Machine-learning estimates, not calculations

ML-estimated HSE06 run on cubic BAs (F-43m), substitutional Ca on the B sublattice next to Zr at a B site (remark: shallow levels aren't counted) finished: transition level above valence band (+2/+1) = 0.07 eV
estimated HSE06 run on rhombohedral LaAlO3, Na in place of one Al atom next to Zn at a La site (remark: shallow levels aren't counted) finished: (+1/0) level measured from the valence band maximum = 0.45 eV
ML-estimated HSE06 run on alpha-Al2O3 (R-3c), Cu in place of one Al atom next to an extra, interstitial Cu atom (remark: shallow levels aren't counted) finished: +3/+2 level relative to the VBM = 0.31 eV
ML-predicted HSE06 run on 3C-SiC, Ni at an interstitial site directly beside Pd on the Si sublattice (remark: shallow levels aren't counted) finished: location of ε(0/-1) above the valence band edge = 1.29 eV
surrogate HSE06 run on beta-Ga2O3 (C2/m), Mo_Ga substitution beside carbon on the gallium site (remark: shallow levels aren't counted) finished: location of ε(+4/+3) above the valence band edge = 1.28 eV
estimated HSE06 run on wurtzite ZnO, Cu on the Zn site paired with a Fe_Zn substitution (remark: shallow levels aren't counted) finished: E(+1/0) − E_VBM = 1.79 eV
ML-estimated HSE06 run on zircon, ZrSiO4, Ta on Si's site next to a vacancy of Si (remark: shallow levels aren't counted) finished: -3/-4 ionization level above the VBM = 6.45 eV
surrogate HSE06 run on α-quartz SiO2, vacancy left by a missing O atom and Te at a site normally held by O on neighbouring sites (remark: shallow levels aren't counted) finished: 0/-1 level relative to the VBM = 7.16 eV
surrogate HSE06 run on quartz-type GeO2, Al substituting for Ge immediately neighbouring the Ag_Ge substitutional defect (remark: shallow levels aren't counted) finished: +1/0 thermodynamic level (from VBM) = 0.9 eV
surrogate HSE06 run on wurtzite BeO, In on Be's site next to Li on Be's site (remark: shallow levels aren't counted) finished: (+1/0) level measured from the valence band maximum = 0.43 eV
ML-estimated HSE06 run on HfO2 (Pca21), nearest-neighbor pair of O substituting for Hf and Be at a Hf site (remark: shallow levels aren't counted) finished: +2/+1 ionization level above the VBM = 1.05 eV
ML-HSE06 run on silicon, iron atom at an interstitial site next to a N_i interstitial (remark: shallow levels aren't counted) finished: (+1/0) level measured from the valence band maximum = 0.55 eV
estimated HSE06 run on 2H-MoS2 (P63/mmc), N_S-Sn_Mo pair (remark: shallow levels aren't counted) finished: transition level above valence band (0/-1) = 0.01 eV
ML-predicted HSE06 run on monoclinic ZrO2 (P21/c), Te in place of one O atom paired with a Li interstitial (remark: shallow levels aren't counted) finished: ε(+3/+1) − E_V = 1.77 eV
ML-HSE06 run on ZB GaAs, complex of substitutional Ga on the As sublattice and a P_Ga substitution (remark: shallow levels aren't counted) finished: location of ε(+1/0) above the valence band edge = 0.11 eV
ML-HSE06 run on zinc-blende GaSb, Ca_Ga substitutional defect and Si occupying one Sb site side by side (remark: shallow levels aren't counted) finished: ε(-1/-2) above the valence band maximum = 0.26 eV